Throughout this document, values are a machine-learned model's estimates of what the named functional would produce, not calculations or measurements. Some random noise has been added.

With exchange and correlation described by surrogate HSE06, the association energy (energy released on pairing, with all species neutral) for one Cd atom in place of a host Ga atom as a nearest neighbour of the Nb_Ga substitutional defect in In0.5Ga0.5As, with In and Ga in alternate (001) planes (the real alloy is mostly random) is 1.13 eV.
[surrogate HSE06] The neutral-pair binding energy (positive when the pair is more stable than its separate neutral parts) for the Ag-on-Si substitution and a single Cd atom replacing Si on neighbouring sites in zircon, ZrSiO4 is 0.7 eV.
Here the neutral complex binding energy for vanadium at an interstitial site in the first coordination shell of Ag substituting for Ga in wurtzite GaN is given by surrogate HSE06 as 5.1 eV.
Entry for Pt on the Ge sublattice paired with interstitial Zr at nearest-neighbour distance in GeO2 (P3121): surrogate HSE06 neutral complex binding energy = 6.58 eV.
Question: For Al on the Ga sublattice adjacent to Fe at an interstitial site in In0.5Ga0.5As, with In and Ga in alternate (001) planes (the real alloy is mostly random), what is the neutral binding energy (referenced to the two isolated neutral defects, positive if pairing is favoured) in surrogate HSE06? Answer: 0.3 eV.
Next is a pair of adjacent defects in monolayer MoSe2 comprising Be on the Mo sublattice and the Cu adatom, where surrogate HSE06 puts the pair binding strength (energy by which the neutral pair lies below its separate neutral constituents) at about 2.6 eV.
For the pair binding energy (neutral charge states, negative if unbound) for the first-neighbour pair formed by a vacant Si site and W substituting for Si in hafnon, HfSiO4, the surrogate HSE06 value is 2.5 eV.
Note that the surrogate HSE06 pair binding strength (energy by which the neutral pair lies below its separate neutral constituents) for the 1NN complex of P occupying one Te site with the As_Cd substitutional defect in zinc-blende CdTe is 1.5 eV.
Question: For Ni substituting for Mo adjacent to the Nb adatom in monolayer MoSe2, what is the neutral complex binding energy in surrogate HSE06? Answer: 4.4 eV.
According to surrogate HSE06, the pair binding energy (energy of the isolated neutral defects minus that of the neutral pair) for WS2 (P63/mmc) with Br substituting for S sitting right next to one B atom in an interstitial position equals about 0.7 eV.
The predicted defect-pair binding energy for a single Ga vacancy directly beside one F atom in an interstitial position in GaAs (F-43m) (remark: all defects neutral), using surrogate HSE06, is 1.71 eV.
Turning to a vacant In site paired with one Ca atom in place of a host In atom at nearest-neighbour distance in InGaAs2 (P-4m2) (remark: all defects neutral), the surrogate HSE06 binding energy amounts to 1.09 eV.
Surrogate HSE06 predicts the binding energy (neutral pair relative to its separate neutral parts, positive if bound) for the nearest-neighbour configuration of an interstitial Na atom and an interstitial B atom in orthorhombic Si2N2O to be 1.8 eV.
In surrogate HSE06, the pair binding strength (energy by which the neutral pair lies below its separate neutral constituents) associated with a defect pair in Al2O3 (C2/m) with one Ag atom in an interstitial position next to Au on the Al sublattice is 4.65 eV.
The table lists the surrogate HSE06 pair dissociation energy (energy needed to split the neutral pair into isolated neutral defects) for the W adatom in the first coordination shell of substitutional Te on the S site in monolayer MoS2 as -1.7 eV.
When one F atom in place of a host O atom adjacent to the Ge-on-La substitution in La2O3 (P-3m1) (remark: all defects neutral) is treated with surrogate HSE06, the defect-defect binding energy is 1.3 eV.
[surrogate HSE06] The defect binding energy (pair and separate parts all uncharged, positive means bound) for the P-on-Mo substitution next to a single Zr adatom in monolayer MoTe2 is 4.1 eV.
